Estimates for ideal, clean interfaces

| Crystal | Functional | Remark | Work of separation [J/m²] |
|---|---|---|---|
| Bi2Se3(0001)/RbLaS2(0001) | estimated r²SCAN+rVV10 | - | 0.2 |
| In$_{2}$Si$_{2}$O$_{7}$(010) deposited on RbNdO$_{2}$(0001) | estimated r²SCAN+rVV10 | - | 0.9 |
| Al(111) deposited on MgTiO$_{3}$(01-12) | estimated r²SCAN+rVV10 | this method failed a lab check: work of separation | 1.4 |
| P63mc AlN(10-10) on I-42d SiO2(110) | estimated r²SCAN+rVV10 | - | 2.8 |
| MoN(11-20) deposited on CuS(0001) | estimated r²SCAN+rVV10 | - | 2.4 |
| Pm-3m NiAl(110) on Pnma LaAsTe(101) | estimated r²SCAN+rVV10 | this method failed a lab check: work of separation | 0.9 |
| Fe$_{3}$Al(100) deposited on Sb$_{2}$Se$_{3}$(101) | estimated r²SCAN+rVV10 | this method failed a lab check: work of separation | 2.4 |
| Pm-3n Nb3Sn(110) on Fm-3m NaBr(110) | estimated r²SCAN+rVV10 | this method failed a lab check: work of separation | 0.7 |
| Re(10-10) deposited on Mo$_{2}$C(111) | estimated r²SCAN+rVV10 | - | 4.7 |
| Fd-3m YIr2(110) on Fd-3m LiGa(110) | estimated r²SCAN+rVV10 | - | 3.1 |
| P4/nmm WO3(001) on Fm-3m LaN(100) | estimated r²SCAN+rVV10 | - | 1.1 |
| Pnma ZrGe(010) on Fm-3m InTe(100) | estimated r²SCAN+rVV10 | - | 1.4 |